Rough figures, taken from calculations and perturbed at random

Calculations on a nitrogen–scandium defect pair (NO–ScHf) in ordered Hf0.5Zr0.5O2 in Pc, #7 (an ordered alloy) with approximate hybrid DFT (HSE06) yield a pairing energy for N_O^{•••} + Sc_Hf′ → (N_O–Sc_Hf)^{••} (energy cost of separating the pair) of 1.39 eV.